SnHgK₂Se₄ (space group I4̄2m), (110) facet / ML-r2SCAN / VBM depth below vacuum: 3.74 eV
Zn3WO6 (space group C2/c), (110) surface / ML-r2SCAN+rVV10 / VBM depth below vacuum: 7.03 eV
FeMnO₃ (space group P2₁), (001) facet / ML-r2SCAN / VBM depth below vacuum: 5.38 eV
yttrium metaborate (space group P2₁/m), (001) facet / ML-r2SCAN / VBM depth below vacuum: 6.84 eV
Ca7CuPt2O12 (space group C2), (10-1) surface / ML-r2SCAN / VBM depth below vacuum: 3.72 eV
Ti₂AgF₁₂ (space group P1̄), (001) facet / ML-r2SCAN+D4 / VBM depth below vacuum: 9.71 eV
Cd₂Si₂AsP₃ (space group C2), (301̄) facet / ML-r2SCAN / VBM depth below vacuum: 5.56 eV
Cd₃Gd₂Ba₄S₁₀ (space group Cmc2₁), (111) facet / ML-r2SCAN+rVV10 / VBM depth below vacuum: 4.89 eV
C₈H₁₂N₂O₄S₂Zn (space group P2₁), (100) facet / ML-r2SCAN / VBM depth below vacuum: 5.70 eV
BeK₆Te₄ (space group P6₃mc), (101̄0) facet / ML-r2SCAN+rVV10 / VBM depth below vacuum: 3.08 eV
SnSc₃ZnN₅ (space group I4̄), (112) facet / ML-r2SCAN / VBM depth below vacuum: 4.16 eV
Al₂ZnGeN₄ (space group I4̄), (211) facet / ML-r2SCAN / VBM depth below vacuum: 5.23 eV
TiInLaBaO₆ (space group P1̄), (001) facet / ML-r2SCAN / VBM depth below vacuum: 5.02 eV
TiLiNaS₃ (space group P2₁/m), (012) facet / ML-r2SCAN / VBM depth below vacuum: 5.53 eV
HfNa₂SeS₂ (space group C2/m), (312̄) facet / ML-r2SCAN / VBM depth below vacuum: 5.50 eV
Mg8AlSi2N9 (space group P1), (-121) surface / ML-r2SCAN / VBM depth below vacuum: 3.88 eV